These calculated values have been blurred a little, so none is exact

We ran approximate HSE06 on Y on Al's site next to a vacancy of Al in wurtzite AlN (P63mc) (remark: Y_Al–v_Al can rearrange into a lower defect; v_Al can rearrange into a lower defect) and found that its pair binding energy ((Y_Al-V_Al)⁰ formed from Y_Al⁰ + V_Al⁰, positive = bound) is 0.48 eV. We ran approximate HSE06 on the V_In–N_O center in InGaZnO₄ (No. 10) (compositionally ordered alloy) (remark: N_O–v_In(+2) may not be converged; the host may rearrange around N_O(+2); the host may rearrange around v_In(0)) and found that its pair binding energy ((N_O-V_In)⁺² formed from N_O⁺² + V_In⁰, positive = bound) is 5.83 eV. We ran approximate HSE06 on Mg on Al's site next to Zr on Al's site in alpha-Al2O3 (R-3c) and found that its pair binding energy ((Mg_Al-Zr_Al)⁰ formed from Mg_Al⁻¹ + Zr_Al⁺¹, positive = bound) is 0.54 eV. We ran approximate HSE06 on the V_Zn–V_O center in wurtzite ZnO (No. 186) and found that its pair binding energy (Fermi energy at mid-gap, positive = bound) is 2.56 eV. We ran approximate HSE06 on the V_Si–N_C center in 4H-SiC (remark: N_C–v_Si can rearrange into a lower defect; v_Si can rearrange into a lower defect) and found that its pair binding energy ((N_C-V_Si)⁻¹ formed from N_C⁺¹ + V_Si⁻², positive = bound) is 2.43 eV. We ran approximate HSE06 on Si on Ga's site next to a vacancy of As in CuAu-I ordered InGaAs2 (P-4m2) (an ordered alloy) and found that its pair binding energy (Fermi energy at the conduction band edge, positive = bound) is 0.06 eV. We ran approximate HSE06 on the Hᵢ–Ba_Hf center in monoclinic HfO₂ (No. 14) (remark: the host may rearrange around Ba_Hf–H_i(+1); the host may rearrange around Ba_Hf(0)) and found that its pair binding energy ((Ba_Hf-Hᵢ)⁺¹ formed from Ba_Hf⁰ + Hᵢ⁺¹, positive = bound) is 0.46 eV. When the P_Si–Ga_Si center in alpha-quartz SiO₂ (No. 154) is calculated with approximate HSE06 (remark: the host may rearrange around Ga_Si–P_Si(-2)), the pair binding energy ((Ga_Si-P_Si)⁻² formed from Ga_Si⁻¹ + P_Si⁻¹, positive = bound) is -0.26 eV. When the V_O–F_O center in sinoite (Si₂N₂O) is calculated with approximate HSE06, the pair binding energy ((F_O-V_O)⁺¹ formed from F_O⁺¹ + V_O⁰, positive = bound) is -0.19 eV. We ran approximate HSE06 on Be on Ga's site next to S on O's site in beta-Ga2O3 (C2/m) and found that its pair binding energy ((Be_Ga-S_O)⁻¹ formed from Be_Ga⁻¹ + S_O⁰, positive = bound) is 0.21 eV. When the O_N–Al_B center in h-BN (No. 194) is calculated with approximate HSE06, the pair binding energy ((Al_B-O_N)⁺¹ formed from Al_B⁰ + O_N⁺¹, positive = bound) is 1.5 eV. We ran approximate HSE06 on the Ta_Zr–Ge_Zr center in monoclinic ZrO₂ and found that its pair binding energy ((Ge_Zr-Ta_Zr)⁺² formed from Ge_Zr⁺¹ + Ta_Zr⁺¹, positive = bound) is 0.11 eV. When the Si_Ga–S_As center in zinc-blende GaAs (No. 216) is calculated with approximate HSE06, the pair binding energy ((S_As-Si_Ga)⁺² formed from S_As⁺¹ + Si_Ga⁺¹, positive = bound) is -0.42 eV. We ran approximate HSE06 on the Zn_Ga–Mg_Ga center in zinc-blende GaP (No. 216) and found that its pair binding energy (neutral pair from neutral constituents, positive = bound) is 0.15 eV. We ran approximate HSE06 on the N_O–Ca_Y center in cubic Y₂O₃ (remark: the host may rearrange around Ca_Y–N_O(+5); Ca_Y–N_O(+5) may not be converged; the host may rearrange around Ca_Y(+1)) and found that its pair binding energy ((Ca_Y-N_O)⁺⁵ formed from Ca_Y⁺¹ + N_O⁺⁴, positive = bound) is 1.62 eV. When the N_O–Ga_Sn center in alpha-SnO is calculated with approximate HSE06, the pair binding energy ((Ga_Sn-N_O)⁻² formed from Ga_Sn⁻¹ + N_O⁻¹, positive = bound) is -0.45 eV. When As on N's site next to Cd on Ga's site in wurtzite GaN (P63mc) is calculated with approximate HSE06 (remark: As_N–Cd_Ga(+3) can rearrange into a lower defect; As_N–Cd_Ga can rearrange into a lower defect), the pair binding energy ((As_N-Cd_Ga)⁺³ formed from As_N⁺¹ + Cd_Ga⁺¹ + h⁺, positive = bound) is 1.29 eV. When the V_Si–V_Si center in zinc-blende SiGe (compositionally ordered alloy) is calculated with approximate HSE06 (remark: v_Si–v_Si(0) can rearrange into a lower defect; v_Si–v_Si can rearrange into a lower defect), the pair binding energy (neutral pair from neutral constituents, positive = bound) is 0.26 eV. When the C_Ge–Al_Ge center in Ge-I is calculated with approximate HSE06, the pair binding energy ((Al_Ge-C_Ge)⁻¹ formed from Al_Ge⁻¹ + C_Ge⁰, positive = bound) is 0.71 eV. When the Al_Si–Al_Si center in beta-Si₃N₄ is calculated with approximate HSE06, the pair binding energy (neutral pair from neutral constituents, positive = bound) is -0.09 eV. When the V_C–B_C center in C (No. 227) is calculated with approximate HSE06, the pair binding energy ((B_C-V_C)⁻¹ formed from B_C⁻¹ + V_C⁰, positive = bound) is 1.19 eV. When the Coᵢ–Sn_Si center in diamond cubic Si is calculated with approximate HSE06, the pair binding energy (Fermi energy at mid-gap, positive = bound) is -0.1 eV. We ran approximate HSE06 on the V_O–Ca_La center in rhombohedral LaAlO₃ (No. 167) and found that its pair binding energy (Fermi energy at the conduction band edge, positive = bound) is -0.39 eV. We ran approximate HSE06 on the Sb_Ge–F_O center in argutite (GeO₂) and found that its pair binding energy (Fermi energy at the conduction band edge, positive = bound) is 0.34 eV.